These notes report only estimates from a machine-learned model of what the named methods would give, not calculations or measurements. Some random noise has been added.

Modelling the first-neighbour pair formed by one Ni atom in an interstitial position and Zr at an interstitial site in rutile TiO2 with ML-predicted HSE06, one finds that the binding energy (cost of moving the two defects far apart, all species neutral) is -0.9 eV.
The ML-predicted r2SCAN number for the work of separation of the Tl(0001)/FeSi-type CoSi(001) interface after the addition of 7.3 atoms/nm² of Si (remark: not checked against measurements) is 0.74 J/m².
Method: ML-predicted HSE06; property: pair stabilization energy (energy saved by combining two neutral defects into a neutral complex); structure: the Co interstitial in the first coordination shell of an interstitial W atom in 4H-SiC; value: 2.5 eV.
With exchange and correlation described by ML-predicted HSE06, the pairing energy (isolated neutral defects minus neutral pair, positive if bound) for Pt at an interstitial site adjacent to the Br-on-Ge substitution in Ge (Fd-3m) is 1.9 eV.
In the ML-predicted HSE06 description of the dopant-decorated vacancy Al3SnV in germanium, the total binding energy (fully separated minus clustered, neutral charge states throughout) is about 2.3 eV.
Within ML-predicted r2SCAN, the interfacial work of separation (both surfaces relaxed, impurity retained by the one that binds it more strongly) for Au(001) on scheelite-type HfGeO4(001) with 4.3 atoms of P per square nanometre trapped beneath the film (remark: not checked against measurements) comes to 0.1 J/m².
If you need the relaxed interfacial work of separation for Pb(001) on Si-ended Mo3Si(110) (A15 structure) with S at a dose of 2.5e14 cm^-2 between them (remark: this method has passed no lab check, and failed one on pairs that react), ML-predicted r2SCAN+rVV10 gives 0.8 J/m2.
Turning to interstitial Co and an extra Nb atom between lattice sites in adjacent positions in the BAs lattice, the ML-predicted HSE06 binding energy (cost of moving the two defects far apart, all species neutral) amounts to 1.37 eV.
For the pair binding energy (neutral charge states, negative if unbound) of substitutional Cl on the S site and a single Hf interstitial in adjacent positions in the zinc-blende ZnS lattice, ML-predicted HSE06 yields 0.55 eV.
